Q: What does ML-r2SCAN+rVV10 give for Mg20As10I3Br5Cl2 (P-1)?
A: The bulk modulus is 34.7 GPa.

Q: What does an ML model of the study of a defect (r2SCAN+rVV10, against HSE06's band edges) give for In on Sn's site in RhSnCl5 (P21/c) (remark: further charges may be stable)?
A: The ΔEf of the defect at midgap under optimal growth conditions for its formation is 1.30 eV.

Task: estimate the ML-r2SCAN with HSE06's shift result for a-Sb3Te78Zr19 (remark: a learned potential made the glass; this method failed a lab check).
Answer: predicted optical gap E_opt from Tauc extrapolation 0.79 eV

Q: What does ML-r2SCAN+rVV10 give for the Rb6Ag2Se(01-15) surface (R-3m)?
A: The E_vac − EF is 1.95 eV.

Task: estimate the ML-r²SCAN result for the (311) surface of Mg2NiTa2O8 (C2/c).
Answer: specific surface energy 1.22 J m⁻²

Task: estimate the ML-r²SCAN result for B2P2O7H2 (P1).
Answer: ε_inf 2.53

Task: estimate the ML-r²SCAN result for a-SiLaBOxNy (Si:La:B = 54:42:4, O:N = 65:35) (remark: a learned potential made the glass).
Answer: dielectric constant κ (static) 15.3

Q: What does ML-r2SCAN+rVV10 give for amorphous Nb oxynitride with 20% N (remark: a learned potential made the glass)?
A: The formation energy per atom (E_form) is -2.53 eV per atom.

Q: What does ML-r2SCAN+rVV10 with HSE06 band edges give for the rhombohedral B6O (01-12)/orthorhombic MgB7 (011) interface?
A: The Ev(B6O) - Ev(MgB7) is -0.68 eV.

Task: estimate the ML-r²SCAN result for GeLa2Rh (R3m).
Answer: enthalpy of formation -0.80 eV per atom

Task: estimate the ML-r2SCAN+rVV10 and HSE06 result for PaO2Br (Cmcm).
Answer: ε_inf 4.30

Q: What does ML-r2SCAN+rVV10 with HSE06 band edges give for monolayer MoTe2 on PdBi2 (remark: this method failed a lab check)?
A: The n-SBH is 0.37 eV.

Task: estimate the ML-HSE06 + SOC result for the junction between InAs0.875Sb0.125 and Al0.6875Ga0.3125Sb, coherently strained to (110)-oriented In0.625Ga0.375P (remark: this method failed a lab check).
Answer: Ec(Al0.6875Ga0.3125Sb) - Ec(InAs0.875Sb0.125) 0.58 eV

Q: What does ML-r²SCAN give for an amorphous SiO2/HfO2 stack with an oxide layer whose cations are 75% boron and 25% aluminum (remark: a learned potential made the glass; this method failed a lab check; the HfO2 is largely crystalline)?
A: The threshold-voltage change (ΔVTH) is -0.107 V.

Task: estimate the ML-r²SCAN result for a dilute solid solution of tin in W (Pm-3n).
Answer: solution enthalpy referenced to the pure solute element 1.64 eV

Task: estimate the ML-r²SCAN result for Ru3Pt on amorphous HfO2 (remark: a learned potential made the glass).
Answer: unrelaxed interfacial separation energy per unit area 1.91 J m⁻²